Surrogate-model predictions

Q: What does ML-estimated r²SCAN+rVV10 give for P42/mnm ZnF2(100) on F-43m InSb(110)?
A: The ideal work of separation is 0.6 J/m2.

Task: estimate the ML-estimated r²SCAN+rVV10 result for a Pnma Pt₂Ge₃(100)/Pm3̄m MgPd(100) junction.
Answer: ideal work of separation 3 J/m2

Task: estimate the ML-estimated r²SCAN+rVV10 result for an I4/mmm MoSi₂(001)/F4̄3m InAs(110) junction (remark: this method failed a lab check: work of separation).
Answer: ideal work of separation 1.3 J/m2

Q: What does ML-estimated r²SCAN+rVV10 give for a Pm3̄m TbZn(110)/I4/mcm Fe₂B(001) junction?
A: The ideal work of separation is 3.6 J/m2.

Task: estimate the ML-estimated r²SCAN+rVV10 result for a R3̄c LaAlO₃(011̄2)/P2₁/m ZrSe₃(001) junction.
Answer: ideal work of separation 0.5 J/m2

Task: estimate the ML-estimated r²SCAN+rVV10 result for a F4̄3m BeS(110)/R3̄m B(112̄0) junction.
Answer: ideal work of separation 1.6 J/m2

Q: What does ML-estimated r²SCAN+rVV10 give for Fd-3m LiZn(110) on P63/mmc Co(0001)?
A: The ideal work of separation is 3.1 J/m2.

Task: estimate the ML-estimated r²SCAN+rVV10 result for a Pm3̄m MgAg(100)/P4₂/mnm ZnF₂(110) junction (remark: this method failed a lab check: work of separation).
Answer: ideal work of separation 1.3 J/m2

Task: estimate the ML-estimated r²SCAN+rVV10 result for Fm-3m NdSb(100) on Fm-3m RbBr(100) (remark: this method failed a lab check: work of separation).
Answer: ideal work of separation 0.2 J/m2

Q: What does ML-estimated r²SCAN+rVV10 give for an I4/m Nb₅Se₄(110)/I4₁/a SrMoO₄(101) junction (remark: this method failed a lab check: work of separation)?
A: The ideal work of separation is 0.7 J/m2.

Q: What does ML-estimated r²SCAN+rVV10 give for P6/mmm YCu5(10-10) on Pnma IrSi(101)?
A: The ideal work of separation is 3.2 J/m2.

Task: estimate the ML-estimated r²SCAN+rVV10 result for a Cmcm TiSi₂(021)/Im3̄m Na(110) junction.
Answer: ideal work of separation 1.4 J/m2

Q: What does ML-estimated r²SCAN+rVV10 give for the Mo(110)/anti-anatase-structured Mo₂N(100) interface (remark: this method has passed no lab check, and failed one on pairs that react)?
A: The ideal work of separation is 4.4 J/m2.

Q: What does ML-estimated r²SCAN+rVV10 give for a P6/mmm YSi₂(101̄0)/Cmcm Pd₃Te₂(110) junction?
A: The ideal work of separation is 2.5 J/m2.

Task: estimate the ML-estimated r²SCAN+rVV10 result for an I4/mmm TiAl₃(112)/I4/mcm Nb₅Si₃(101) junction.
Answer: ideal work of separation 3.5 J/m2

Task: estimate the ML-estimated r²SCAN+rVV10 result for an I4/mmm TiGa₃(001)/P4₂/n Hf₃Ge(100) junction.
Answer: ideal work of separation 3.3 J/m2

Task: estimate the ML-estimated r²SCAN+rVV10 result for a Pm3̄m PrB₆(111)/P6₃/mmc Ti₃AlC₂(0001) junction.
Answer: ideal work of separation 3.7 J/m2

Q: What does ML-estimated r²SCAN+rVV10 give for a Pa3̄ PdAs₂(110)/Pm3̄m Ti₃AlN(100) junction?
A: The ideal work of separation is 2.5 J/m2.

Task: estimate the ML-estimated r²SCAN+rVV10 result for the Ga(010)/anti-CdI2-structured Nb₂C(0001) interface (remark: this method has passed no lab check, and failed one on pairs that react).
Answer: ideal work of separation 3.8 J/m2

Q: What does ML-estimated r²SCAN+rVV10 give for a C2/c LiTa₃O₈(110)/R3̄c InF₃(101̄4) junction?
A: The ideal work of separation is 1.1 J/m2.

Q: What does ML-estimated r²SCAN+rVV10 give for a P4/mmm MnPd(110)/Pnma Ir₂Si(001) junction?
A: The ideal work of separation is 3.6 J/m2.

Task: estimate the ML-estimated r²SCAN+rVV10 result for a Cmcm HfGe₂(010)/Pnma PtGe(001) junction.
Answer: ideal work of separation 2.4 J/m2

Q: What does ML-estimated r²SCAN+rVV10 give for Pm-3m FeCo(110) on P4/mmm FePt(100)?
A: The ideal work of separation is 4.4 J/m2.

Q: What does ML-estimated r²SCAN+rVV10 give for a Pm3̄m Ni₃Si(111)/Pm3̄m ThRh₃(100) junction?
A: The ideal work of separation is 4.3 J/m2.